* Ti(0001)/BaO(001) (rock salt structure) stack: ML-r2SCAN+rVV10 with HSE06 band edges n-type barrier height -0.13 eV
* BL Cd(OH)2: ML-r2SCAN+rVV10 (remark: this method failed a lab check) energy per unit area required to separate the layers 0.549 J/m²